Estimates, from a fitted model

For each compound: ML-estimated hardness [GPa]; ML-estimated heat of formation [eV/atom]; ML-estimated thermal conductivity [W/(m K)]
Mg3Pb7: 0.66 -0.07 19.9
NaCu2: 2.78 0.04 84
Dy3CrP7: 7.4 -1.05 3.56
NaHoTl6S5: 0.77 -0.81 0.470
Tm2Si1.9Ge0.1O7: 10.1 -3.55 4.15
Cr0.85FeCo1.15Ge: 6.8 -0.17 5.7
SrFe4RuO9: 8.2 -1.85 3.63
CGeHf2: 4.89 -0.92 26.7